# Output of a DFT surrogate for known or invented materials (not calculations)

trigonal La₁₈Al₅In₅Se₄₂ in P3, no. 143 by ML-DFT (r2SCAN) => electron mass (in the ab plane) 3 m_e
RaNb2O3(AsO4)2 in R-3m by ML-DFT (r2SCAN) => electron mass (in the ab plane) 0.6 m_e
trigonal LaInWO₆ in P3̄1c, no. 163 by ML-DFT (r2SCAN) => electron mass (in the ab plane) 0.9 m_e
hexagonal RbCr₃Se₃ in P6₃/m, no. 176 by ML-DFT (r2SCAN) => electron mass (in the ab plane) 5 m_e
trigonal SrZnAsH in P3m1, no. 156 by ML-DFT (r2SCAN) => electron mass (in the ab plane) 0.16 m_e
trigonal Cs₃RbTe₂S₈ in P3̄m1, no. 164 by ML-DFT (r2SCAN) => electron mass (in the ab plane) 0.8 m_e
NASICON LiTi₂(PO₄)₃ by ML-DFT (r2SCAN) => electron mass (in the ab plane) 13 m_e
rhombohedral Rb₃Y₃USe₈ in R3̄m, no. 166 by ML-r2SCAN+rVV10 => electron mass (in the ab plane) 4 m_e